These calculated values have been blurred a little, so none is exact

{"formula": "monoclinic HfO2", "case": "N at an interstitial site adjacent to Si on the Hf sublattice", "xc": "approximate HSE06", "remark": "the host may rearrange around Si_Hf–N_i(-3); N_i(-3) can rearrange into a lower defect; the host may rearrange around N_i(-3); N_i can rearrange into a lower defect", "binding energy of the -3 complex [eV]": 1.43}